Approximate values from a learned model for possibly hypothetical materials.

amorphous SiO₂/TeO₂-doped ZrO₂ (14 mol% SiO₂ and 7 mol% TeO₂) by ML-r2SCAN with HSE06's shift (remark: a learned potential made the glass; this method failed a lab check) → estimated optical band gap (Tauc) 4.78 eV
FeCoIrRh (space group F4̄3m), (210) face by ML-RPBE → O adsorption energy (RPBE) 0.01 eV
TlAg₃Al₄O₁₂ (space group Im3̄) by ML-DD-RSH-CAM with spin-orbit coupling → estimated bandgap 3.30 eV
Cr(110)/Si-terminated A15-type V₃Si(111) by ML-r2SCAN+rVV10 (remark: this method failed a lab check) → separation work 3.96 J m⁻²
two-layer RbF(H₂O)₂ by ML-r2SCAN+rVV10 (remark: this method failed a lab check) → work of adhesion (Wad) 0.551 J m⁻²
Sr₂MgGe₃N₆ (space group P1̄) by ML-DFT (r2SCAN) → electron effective mass m* 0.30 mₑ
LiCa₃AlSb₂Se₂ (space group P2/m), neutral Se vacancy, Se-rich by ML-DFT (r2SCAN) → defect formation enthalpy ΔHf 5.16 eV
Zn₃NiAu (space group Fmmm) by ML-DFT (r2SCAN) → unscreened plasma frequency 6.49 eV
AlAs/In₀.₂₅Al₀.₇₅As₀.₅Sb₀.₅ heterojunction, pseudomorphic on GaAs(110) by ML-HSE06 + spin-orbit coupling (remark: this method failed a lab check) → valence band discontinuity ΔEv (positive if higher in AlAs) -1.04 eV
P63/m Nb3Te4(11-20) on Pmc21 AlGaN2(010) [wurtzite (10-10)] by ML-r2SCAN+rVV10 with HSE06 band edges (remark: this method failed a lab check) → n-type barrier height 1.94 eV
a-Te₅₇Ge₂₀Se₁₇Si₆ by ML-r2SCAN+rVV10 (remark: a learned potential made the glass) → volumetric mass density 4.98 g/cm³
A15 Cr₃Si(100)/α-W(110), lattice match 4 by ML-r2SCAN+rVV10 (remark: this method failed a lab check) → ideal work of separation (W_sep) 5.24 J m⁻²